Estimated by a model fitted to DFT

* orthorhombic Cu$_{2}$SnTe$_{3}$(010)/tetragonal K$_{2}$UO$_{4}$(001): ML-predicted r²SCAN+rVV10 (remark: this method failed a lab check: work of separation) work of separation 0.26 J/m^2
* Pm-3m PrHg(111) on Fm-3m PbTe(110): ML-predicted r²SCAN+rVV10 (remark: this method failed a lab check: work of separation) work of separation 1.54 J/m^2